Calculated results with some random noise added

Q: What does approximate r2SCAN give for interstitial aluminum diffusion in WSe2 (P63/mmc) (bulk 2H, charge +1)?
A: The kinetic barrier to long-range diffusion (within the (0 0 1) plane) is 1.27 eV.

Task: estimate the approximate r2SCAN result for He in interstitial configuration in TaN (P-6m2) (WC-type).
Answer: activation energy for migration (along [0 0 1]) 0.95 eV

Q: What does approximate r2SCAN give for substitutional S on the As sublattice diffusing with a As vacancy [-2] in GaAs (zinc-blende)?
A: The activation energy for migration (in all three dimensions) is 2.94 eV.

Task: estimate the approximate r2SCAN result for mobile interstitial Si, q = 0 in cuprite Cu2O (remark: The search reached its limit of time before it had tried every likely hop, so a lower path is likelier than usual; The lowest form's or the saddle's largest moves, in the smaller cell and then in HSE06, add up to over 0.8 Å, so HSE06's value is less sure).
Answer: migration barrier (in all three dimensions) 2.63 eV